These calculated values have been blurred a little, so none is exact.

What does approximate r2SCAN give for the association energy for Al_Si[−] + C_Si[0] -> (Al_Si–C_Si)[−] (energy released on pairing) of an Al atom occupying a Si lattice site neighboring a C atom occupying a Si lattice site (AlSi–CSi) in beta-Si3N4? about -0.16 eV.
Note on a substitutional Ga impurity neighboring a substitutional Si impurity (GaGe–SiGe) in diamond-cubic Ge (Fd-3m): association energy for Ga_Ge[−] + Si_Ge[0] -> (Ga_Ge–Si_Ge)[−] (energy released on pairing) with approximate HSE06 is about 0.08 eV.
In approximate HSE06, the association energy for Mg_Si[2−] + Cu_i[+] -> (Mg_Si–Cu_i)[−] (energy released on pairing) associated with a Mg atom occupying a Si lattice site neighboring a Cu interstitial (Mg_Si–Cu_i) in alpha-quartz SiO2 (P3_221) (remark: Mg_Si–Cu_i can rearrange into a lower defect) is 2.64 eV.
Approximate HSE06 association energy for Li_Ga[+] + Li_Ga[+] -> (Li_Ga–Li_Ga)[2+] (energy released on pairing) for a Li atom occupying a Ga lattice site neighboring a Li atom occupying a Ga lattice site (LiGa–LiGa) in beta-Ga2O3 (C2/m) (remark: the host may rearrange around Li_Ga–Li_Ga(+2)): 2.14 eV.
In this work, the association energy for P_Ge[+] + V_Ge[−] -> (P_Ge–V_Ge)[0] (energy released on pairing) for a P atom occupying a Ge lattice site neighboring a vacancy on the Ge sublattice (PGe–VGe) in quartz-type GeO2 (remark: the host may rearrange around P_Ge–v_Ge(0); P_Ge–v_Ge can rearrange into a lower defect; v_Ge can rearrange into a lower defect) at the approximate HSE06 level is about 1.9 eV.
For the association energy for Hf_Al[−] + Si_Al[0] -> (Hf_Al–Si_Al)[−] (energy released on pairing) for a Hf atom occupying an Al lattice site neighboring a Si atom occupying an Al lattice site (HfAl–SiAl) in theta-Al2O3, the approximate r2SCAN value is about 1.5 eV.
